PtZn/4H-SiC(0001); ML-r2SCAN meta-GGA; interface energy per unit area 1.27 J/m²
Hf₂Ga₃/InAlAs₂(001); ML-r2SCAN meta-GGA; interface energy per unit area 0.59 J/m²